Q: What does ML-DFT-r2SCAN give for CoAl3(BO3)4 in R32 (remark: without LO-TO splitting)?
A: The maximum zone-center phonon frequency (no LO-TO splitting) is 1351 cm-1.

Q: What does ML-DFT-r2SCAN give for SrSiN2 in I-42d (remark: without LO-TO splitting)?
A: The maximum zone-center phonon frequency (no LO-TO splitting) is 947 cm-1.

Task: estimate the ML-DFT-r2SCAN result for triclinic Ba2INaO14Si6 in P-1 (remark: without LO-TO splitting).
Answer: maximum zone-center phonon frequency (no LO-TO splitting) 1171 cm-1

Q: What does ML-DFT-r2SCAN give for trigonal Ba8Nb7O24 in P3m1 (remark: without LO-TO splitting)?
A: The maximum zone-center phonon frequency (no LO-TO splitting) is 821 cm-1.

Task: estimate the ML-r²SCANh result for triclinic Ba3NNb5O14 in P1 (remark: without LO-TO splitting).
Answer: maximum zone-center phonon frequency (no LO-TO splitting) 977 cm-1

Q: What does ML-DFT-r2SCAN give for Sr2ZnPbO8 in Cm (remark: without LO-TO splitting)?
A: The maximum zone-center phonon frequency (no LO-TO splitting) is 901 cm-1.

Task: estimate the ML-DFT-r2SCAN result for monoclinic Mo2O7Sr in P21 (remark: without LO-TO splitting).
Answer: maximum zone-center phonon frequency (no LO-TO splitting) 987 cm-1

Task: estimate the ML-r²SCANh result for BaGd2O4 in P21/m (remark: without LO-TO splitting).
Answer: maximum zone-center phonon frequency (no LO-TO splitting) 551 cm-1

Task: estimate the ML-DFT-r2SCAN result for Hf3PbN in Cmcm (remark: without LO-TO splitting).
Answer: maximum zone-center phonon frequency (no LO-TO splitting) 534 cm-1

Q: What does ML-DFT-r2SCAN give for tetragonal InSTa4W4 in I4mm (remark: without LO-TO splitting)?
A: The maximum zone-center phonon frequency (no LO-TO splitting) is 301 cm-1.

Task: estimate the ML-DFT-r2SCAN result for SrCrO4 in Cmcm (remark: without LO-TO splitting).
Answer: maximum zone-center phonon frequency (no LO-TO splitting) 983 cm-1

Q: What does ML-DFT-r2SCAN give for rhombohedral O9Sr3Te2 in R-3c (remark: without LO-TO splitting)?
A: The maximum zone-center phonon frequency (no LO-TO splitting) is 770 cm-1.